Rough figures, taken from calculations and perturbed at random

crystal & symmetry & system & method & remark & result \\
\hline
diamond cubic Si & Fd-3m & In on the Si site paired with substitutional Zn on the Si sublattice & approximate HSE06 & - & neutral complex dissociation energy 0.88 eV \\
alpha-quartz SiO2 & P3221 & O vacancy beside Al in place of one Si atom & approximate HSE06 & - & binding energy (positive if they attract) (Fermi level at the valence band's top) 1.71 eV \\
monoclinic HfO2 & - & S on O's site next to Sn on Hf's site & approximate HSE06 & a level of S_O–Sn_Hf may be missing & binding energy (positive if they attract) (between neutral defects) 0.43 eV \\
wurtzite GaN & - & Sc_Ga-V_Ga pair & approximate HSE06 & Sc_Ga–v_Ga can rearrange into a lower defect & energy gain upon Sc_Ga(0) + v_Ga(+1) → Sc_Ga–v_Ga(+1) 0.38 eV \\
HfSiO4 & I41/amd & Si-on-Hf substitution with the Hf monovacancy as its nearest neighbour & approximate HSE06 & Si_Hf–v_Hf(-4) may not be converged; v_Hf(-4) may not be converged & binding energy when E_F lies at the conduction band's bottom -0.54 eV \\
β-Ga2O3 & - & In on the Ga site beside substitutional Be on the Ga sublattice & approximate HSE06 & - & binding energy (Fermi level at the host's own trapped hole's level) 0.08 eV \\
4H-SiC & P63mc & nearest-neighbor pair of Si replacing a C atom and S replacing a C atom & approximate HSE06 & - & association energy for S_C(+1) + Si_C(0) → S_C–Si_C(+1) 0.03 eV \\
α-Al2O3 & - & nearest-neighbor pair of an extra, interstitial O atom and F replacing an O atom & approximate HSE06 & F_O–O_i(-1) has rearranged away from the named sites & binding energy associated with F_O(+1) + O_i(-2) → F_O–O_i(-1) 3.87 eV \\
hexagonal BN & - & C on B's site next to Mg on B's site & approximate HSE06 & - & fixed-charge binding energy for C_B(+1) + Mg_B(-1) → C_B–Mg_B(0) 1.62 eV \\